Estimates, from a fitted model

For each compound: ML-estimated highest Γ-point phonon frequency [cm-1]; ML-estimated bulk modulus K [gigapascals]
Tl2MnS4 (Fd-3m, cubic): 390, 29.9
LiBr0.3Cl0.7: 230, 32.0
Ca2AuN3: 1000, 91
Y3Si4Ni4: 370, 124
Li15Ga3CoBiS15: 470, 42.5
ZnAlCr4S8: 450, 98
SrZrSi2S7: 590, 39.6
KSeCAs: 1400, 14.4
La2Cd2Sn3S8: 300, 49.9
Nd3V2Se3Br3O14: 960, 49.1
Cu3TeSe3Cl: 260, 48.3
LaVWO7: 1000, 72
H8C16I2O2F2: 3400, 10.8
CeGa6Ru4: 300, 153
AlH2AsO5: 2500, 75
Y3SnV: 230, 65
Rb2Al2Cl6: 440, 16.4
Sr3Os2O7: 700, 168
Co0.72Cu0.28Fe2O4: 670, 175
Ho2ZrAg2Sb4Te15: 200, 34.6
InCuGa2: 210, 68
Fe4Bi2S9: 400, 38.4
P4PtO12: 1300, 30.7
PdC2: 1300, 136